# Properties predicted by machine learning for real and hypothetical materials

When the single-layer SnSe2/Td-WTe2 interface is calculated with ML-r²SCAN+rVV10, the work of separation without relaxation is 0.25 J/m².
We ran ML-r²SCAN+rVV10 on monolayer BiOCl on TiSe2 and found that its work of separation without relaxation is 0.22 J/m².
When the single-layer PdS2/Mg(0001) interface is calculated with ML-r²SCAN+rVV10, the work of separation without relaxation is 2.98 J/m².
When the single-layer α-In2Se3 (octahedral In down)/graphite interface is calculated with ML-r²SCAN+rVV10, the work of separation without relaxation is 0.32 J/m².
When monolayer ZrNCl on ZrTe2 is calculated with ML-r²SCAN+rVV10, the work of separation without relaxation is 0.21 J/m².
When the single-layer ZrNCl/RhTe2 interface is calculated with ML-r²SCAN+rVV10, the work of separation without relaxation is 0.22 J/m².
When the single-layer PdSe2/Ta2Se interface is calculated with ML-r²SCAN+rVV10, the work of separation without relaxation is 0.37 J/m².
We ran ML-r²SCAN+rVV10 on the single-layer GaTe/NiAl(110) interface and found that its work of separation without relaxation is 0.54 J/m².
When the single-layer ZrS2/RuO2(110) interface is calculated with ML-r²SCAN+rVV10, the work of separation without relaxation is 0.32 J/m².
When the single-layer MoSSe (Se side down)/V(110) interface is calculated with ML-r²SCAN+rVV10, the work of separation without relaxation is 1.84 J/m².
When the single-layer ZrSe2/TiS2 interface is calculated with ML-r²SCAN+rVV10, the work of separation without relaxation is 0.24 J/m².
When monolayer ZrNCl on Rh(111) is calculated with ML-r²SCAN+rVV10, the work of separation without relaxation is 0.45 J/m².
We ran ML-r²SCAN+rVV10 on the single-layer WSe2/VTe2 interface and found that its work of separation without relaxation is 0.29 J/m².
When the single-layer ZrS3/HfTe2 interface is calculated with ML-r²SCAN+rVV10, the work of separation without relaxation is 0.26 J/m².
When the single-layer GeS/Sn(101) interface is calculated with ML-r²SCAN+rVV10, the work of separation without relaxation is 0.46 J/m².
When the single-layer WSe2/Hf(0001) interface is calculated with ML-r²SCAN+rVV10, the work of separation without relaxation is 1.67 J/m².